{"formula": "Sr5Ta4O15", "sg": "P1", "case": "interstitial O, in the growth that favours it most", "xc": "ML-r2SCAN with HSE06 band edges", "remark": "further charges may be stable", "formation energy with Fermi level in mid gap [eV]": 1.39}
{"formula": "TiTaB4", "sg": "P6/mmm", "case": "(0001) slab", "xc": "ML-RPBE", "adsorption energy of H by RPBE [eV]": -1.15}
{"formula": "Li2Ho3SbTeO7", "sg": "C2/m", "xc": "ML-DFT (r2SCAN)", "hole mass [m_e]": 1.01}
{"formula": "tetragonal CuAu(001) on a cubic MgO(100) substrate", "xc": "ML-r2SCAN+rVV10", "remark": "this method failed a lab check", "work of separation [J/m²]": 0.97}
{"formula": "Hf3MgSc2Pt3", "sg": "Pnma", "xc": "ML-DFT (r2SCAN)", "shear modulus [GPa]": 37.3}
{"formula": "La2Ni2Hg", "sg": "Cmmm", "xc": "ML-DFT (r2SCAN)", "shear modulus [GPa]": 20.7}
{"formula": "amorphous Ge28Si36Te16Se20 (at.%)", "xc": "ML-r2SCAN with HSE06's shift", "remark": "a learned potential made the glass; this method failed a lab check", "estimated Tauc gap [eV]": 0.87}
{"formula": "cubic BeSe(110) contacted by tetragonal NbP(101)", "xc": "ML-r2SCAN+rVV10 with HSE06 band edges", "remark": "this method failed a lab check", "electron barrier [eV]": 1.46}
{"formula": "Ba7Ta16AsO48", "sg": "P31m", "xc": "ML-DFT (r2SCAN)", "shear modulus [GPa]": 37.9}
{"formula": "K3ErCl6", "sg": "P2_1/c", "xc": "ML-r2SCAN+rVV10", "remark": "4f levels left out", "estimated band gap [eV]": 6.05}
{"formula": "Ta", "sg": "Im-3m", "case": "dilute Mn impurity", "xc": "ML-DFT (r2SCAN)", "heat of solution from its element [eV]": 0.27}
{"formula": "Ba6Au2NMo", "sg": "P21/c", "xc": "ML-r2SCAN+rVV10", "estimated band gap [eV]": 0.00}
{"formula": "interface of Si0.96875Sn0.03125 with Si0.78125Ge0.21875 on a (001) Si0.75Ge0.25 substrate", "xc": "ML-HSE06 + spin-orbit coupling", "remark": "this method failed a lab check", "hole barrier from the first layer into the second [eV]": -0.08}
{"formula": "Ba11Sr4AgO16", "sg": "I4/mmm", "case": "(1 1 0) slab", "xc": "ML-RPBE", "adsorption energy of H by RPBE [eV]": -1.39}
{"formula": "Al2TiO5", "sg": "Cmcm", "xc": "ML-r2SCAN+U", "mean electron mass [m_e]": 2.9}
{"formula": "amorphous La52Ta48 oxynitride with 50% N", "xc": "ML-r2SCAN with HSE06's shift", "remark": "a learned potential made the glass; this method failed a lab check", "estimated Tauc gap [eV]": 3.28}
{"formula": "ScTi2Pt2", "sg": "I4/mmm", "xc": "ML-DFT (r2SCAN)", "shear modulus [GPa]": 51}
{"formula": "CuAgGe2Sb4Se9", "sg": "P2/m", "xc": "ML-r2SCAN+rVV10", "hole mass [m_e]": 0.46}
{"formula": "ScMnFeSnMo2", "sg": "P-1", "xc": "ML-hybrid DFT (HSE06)", "estimated band gap [eV]": 0.00}
{"formula": "Zr3AuC", "sg": "Pm-3m", "case": "(1 1 0) slab", "xc": "ML-r2SCAN+rVV10", "work function [eV]": 2.91}
{"formula": "amorphous (GeO2)0.73(MgO)0.27", "xc": "an ML model of a learned potential", "density [g/cm³]": 3.43}
{"formula": "CaSnO3/SrHfO3 on PbHf0.5Ge0.5O3(001)", "xc": "an ML model of a dielectric-dependent hybrid + spin-orbit coupling", "remark": "this method failed a lab check", "electron barrier from the first layer into the second [eV]": 1.90}
{"formula": "Ga in Cu at 900 K", "xc": "ML-DFT (r2SCAN)", "free energy of segregation to grain boundaries [eV]": -0.22}
{"formula": "CaIr2O5", "sg": "Cmc21", "xc": "ML-hybrid DFT (HSE06)", "estimated band gap [eV]": 0.05}